Values estimated by a neural network for possibly hypothetical materials (not simulated directly):

When the CaTiCoRu2(11-22) surface in P63/mmc is calculated with ML-r²SCAN, the work function is 3.60 eV.
We ran ML-PBEsol on the Al2Zr5N7(11-20) surface in P3m1 and found that its work function is 3.20 eV.
When the YRe(111) surface in P4/nmm is calculated with ML-r²SCAN, the work function is 3.06 eV.
When the Mn3Bi2O(010) surface in Pbam is calculated with ML-r2SCAN+rVV10, the work function is 4.11 eV.
When the (010) surface of ScZr2Bi in Cmcm is calculated with ML-r²SCAN, the work function is 2.98 eV.
We ran ML-r²SCAN on the (001) surface of CaCo3C2N in C2 and found that its work function is 2.25 eV.
We ran ML-r²SCAN on the Sc5Fe2B2IrC2(201) surface in Cmmm and found that its work function is 3.63 eV.
We ran ML-r²SCAN on the Ag4AlPb2(110) surface in I4/mcm and found that its work function is 4.08 eV.